Estimates, from a fitted model

# ML-estimated band gap [electronvolts]; ML-estimated point of fusion [K]
HgSmPS5 is 2.56, 1132
W0.7Hf0.3O3 is 4.04, 1679
AlCa3Cs3P4 is 1.77, 1392
ZnP1.8As0.2 (space group P43212) is 2.01, 1160
PrTeI is 1.91, 1407
In1.74Ga0.26HgSe4 is 1.47, 1123
Co3AsH4O8 is 2.91, 1053
Ge0.05P0.95 is 1.22, 821
AgGa0.44In0.56Te2 is 1.12, 1010
Ca2GaAlO5 is 5.45, 1942
Sr4Ge3S9Cl2 (space group #173) is 2.90, 1234
Mn2Ca3SbO9 (space group #160) is 1.64, 1842
Fe2SiSe3.99S0.01 is 0.72, 1187
Mn2SnS3 is 1.58, 1249
Be6P7 is 1.38, 1480
NaNbK2Se4 is 2.43, 996
YErO3 is 5.80, 2517
Li2.55Cu0.45Sb is 1.13, 1216
Cu2TiCs2S4 (space group #132) is 2.29, 1362
BaPbI2Br2 is 3.07, 809
Cs2Ge0.75Te0.25Br6 is 2.23, 817
Ge2CuSe4 is 1.19, 857
Na3As4Ga3 is 1.24, 1105
Cd3ISe2Br (space group #12) is 2.33, 1002